CsGdSeTe in #186 | ML-r²SCAN+rVV10 | energy of cohesion 4.40 eV per atom